Machine-learning estimates, not calculations

{"formula": "cubic In₂O₃", "case": "nitrogen in an interstitial position paired with hydrogen in an interstitial position (Nᵢ–Hᵢ)", "xc": "estimated HSE06", "remark": "shallow levels aren't counted", "E_CBM - E(0/2+) [eV]": 1.17}
{"formula": "GaN", "case": "tantalum-on-gallium substitution paired with a manganese-on-gallium substitution (Ta_Ga–Mn_Ga)", "xc": "surrogate HSE06", "remark": "shallow levels aren't counted", "E_CBM - E(+/2+) [eV]": 2.47}
{"formula": "tetragonal rutile SnO₂", "case": "oxygen vacancy paired with a silicon-on-oxygen substitution (V_O–Si_O)", "xc": "ML-HSE06", "remark": "shallow levels aren't counted", "E_CBM - E(4+/6+) [eV]": 1.87}
{"formula": "hexagonal La2O3", "sg": "P-3m1", "case": "Si on O's site next to interstitial Ni", "xc": "ML-HSE06", "remark": "shallow levels aren't counted", "E_CBM - E(2-/-) [eV]": 1.62}
{"formula": "ordered Hf₀.₅Zr₀.₅O₂", "sg": "Pc", "case": "tungsten-on-hafnium substitution paired with an indium-on-hafnium substitution (W_Hf–In_Hf), atomically ordered alloy", "xc": "estimated HSE06", "remark": "shallow levels aren't counted", "E_CBM - E(4-/2-) [eV]": 0.48}
{"formula": "wurtzite BeO", "case": "iron in an interstitial position paired with a lithium-on-beryllium substitution (Feᵢ–Li_Be)", "xc": "ML-estimated HSE06", "remark": "shallow levels aren't counted", "E_CBM - E(-/0) [eV]": 3.16}
{"formula": "zinc-blende InP", "sg": "F-43m", "case": "Ba on In's site next to C on P's site", "xc": "estimated HSE06", "remark": "shallow levels aren't counted", "E_CBM - E(-/0) [eV]": 0.81}
{"formula": "Si", "case": "sodium in an interstitial position paired with chlorine in an interstitial position (Naᵢ–Clᵢ)", "xc": "ML-HSE06", "remark": "shallow levels aren't counted", "E_CBM - E(+/2+) [eV]": 0.44}
{"formula": "4H-SiC", "sg": "P6₃mc", "case": "indium-on-silicon substitution paired with a gallium-on-silicon substitution (In_Si–Ga_Si)", "xc": "surrogate HSE06", "remark": "shallow levels aren't counted", "E_CBM - E(-/0) [eV]": 2.77}
{"formula": "ZnO", "case": "yttrium-on-zinc substitution paired with a tin-on-zinc substitution (Y_Zn–Sn_Zn)", "xc": "surrogate HSE06", "remark": "shallow levels aren't counted", "E_CBM - E(+/2+) [eV]": 0.45}
{"formula": "rutile GeO₂", "case": "magnesium-on-germanium substitution paired with a lanthanum-on-germanium substitution (Mg_Ge–La_Ge)", "xc": "surrogate HSE06", "remark": "shallow levels aren't counted", "E_CBM - E(-/0) [eV]": 2.6}
{"formula": "fluorite CaF₂", "case": "chlorine-on-fluorine substitution paired with a barium-on-calcium substitution (Cl_F–Ba_Ca)", "xc": "estimated HSE06", "remark": "shallow levels aren't counted", "E_CBM - E(2+/3+) [eV]": 9.09}
{"formula": "baddeleyite-type HfO₂", "case": "manganese in an interstitial position paired with a niobium-on-hafnium substitution (Mnᵢ–Nb_Hf)", "xc": "ML-estimated HSE06", "remark": "shallow levels aren't counted", "E_CBM - E(4+/5+) [eV]": 4.52}
{"formula": "diamond (C)", "case": "single vacancy paired with fluorine on a lattice site (V_C–F_C)", "xc": "estimated HSE06", "remark": "shallow levels aren't counted", "E_CBM - E(-/0) [eV]": 2.05}
{"formula": "sapphire (Al₂O₃)", "case": "copper in an interstitial position paired with copper in an interstitial position (Cuᵢ–Cuᵢ)", "xc": "surrogate HSE06", "remark": "shallow levels aren't counted", "E_CBM - E(3+/4+) [eV]": 6.01}
{"formula": "anatase (TiO₂)", "case": "magnesium-on-titanium substitution paired with a copper-on-titanium substitution (Mg_Ti–Cu_Ti)", "xc": "ML-HSE06", "remark": "shallow levels aren't counted", "E_CBM - E(4-/3-) [eV]": 1.6}
{"formula": "quartz (SiO₂)", "sg": "P3₂21", "case": "carbon in an interstitial position paired with a magnesium-on-silicon substitution (Cᵢ–Mg_Si)", "xc": "surrogate HSE06", "remark": "shallow levels aren't counted", "E_CBM - E(-/0) [eV]": 4.04}
{"formula": "InGaZnO4", "sg": "P2/m", "case": "Ba on Zn's site next to Na on Ga's site, an ordered alloy", "xc": "surrogate HSE06", "remark": "shallow levels aren't counted", "E_CBM - E(-/0) [eV]": 1.95}
{"formula": "zircon-type HfSiO₄", "case": "zinc-on-silicon substitution paired with a lanthanum-on-hafnium substitution (Zn_Si–La_Hf)", "xc": "estimated HSE06", "remark": "shallow levels aren't counted", "E_CBM - E(-/0) [eV]": 6.37}
{"formula": "2H-WS₂", "case": "tellurium-on-sulfur substitution paired with an aluminum-on-tungsten substitution (Te_S–Al_W)", "xc": "ML-HSE06", "remark": "shallow levels aren't counted", "E_CBM - E(3-/2-) [eV]": 0.49}
{"formula": "h-BN", "sg": "P6₃/mmc", "case": "fluorine in an interstitial position paired with a nitrogen antisite on the boron site (Fᵢ–N_B)", "xc": "surrogate HSE06", "remark": "shallow levels aren't counted", "E_CBM - E(-/0) [eV]": 1.67}
{"formula": "m-ZrO₂", "case": "carbon in an interstitial position paired with a silicon-on-zirconium substitution (Cᵢ–Si_Zr)", "xc": "ML-predicted HSE06", "remark": "shallow levels aren't counted", "E_CBM - E(2-/0) [eV]": 1.46}
{"formula": "zinc-blende GaP", "sg": "F-43m", "case": "Se on P's site next to a vacancy of Ga", "xc": "estimated HSE06", "remark": "shallow levels aren't counted", "E_CBM - E(2-/-) [eV]": 1.46}
{"formula": "monoclinic Ga₂O₃", "case": "nickel in an interstitial position paired with an oxygen vacancy (Niᵢ–V_O)", "xc": "ML-estimated HSE06", "remark": "shallow levels aren't counted", "E_CBM - E(2+/3+) [eV]": 2.48}